Formula & Theory & Remark & Schottky barrier height for electrons [eV] \\
\hline
ScGa₂ contact on AlGaSb₂ (001) & ML-r²SCAN with HSE06 band edges & this method failed a lab check & 0.36 \\
LaCu₂ contact on β-Ga₂O₃ (001) & ML-r²SCAN with HSE06 band edges & this method failed a lab check & -0.05 \\
LaNi₃ contact on N-terminated diamond (100) & ML-r²SCAN with HSE06 band edges & this method failed a lab check & 3.37 \\
HfGa₂ contact on Si (110) & ML-r²SCAN with HSE06 band edges & this method failed a lab check & 0.36 \\
ScRh contact on Si (100), with Ga segregation & ML-r²SCAN with HSE06 band edges & this method failed a lab check & 0.34 \\
Zr₃Si₂ contact on O-terminated diamond (111) & ML-r²SCAN with HSE06 band edges & this method failed a lab check & 3.48 \\
PdSn contact on AlN (0001̄) & ML-r²SCAN with HSE06 band edges & this method failed a lab check & 3.33 \\
ErPt₃ contact on AlAs (001) & ML-r²SCAN with HSE06 band edges & this method failed a lab check; 4f levels left out & 0.87 \\
Ti₅Si₃ contact on Ga₂AsP (110) & ML-r²SCAN with HSE06 band edges & this method failed a lab check & 0.90 \\
ScCo contact on Ge (110) & ML-r²SCAN with HSE06 band edges & this method failed a lab check & 0.39 \\
Ti₅Si₃ contact on GaN (0001̄) & ML-r²SCAN with HSE06 band edges & this method failed a lab check & 0.80 \\
NbRh contact on BP (001) & ML-r²SCAN with HSE06 band edges & this method failed a lab check & 1.20 \\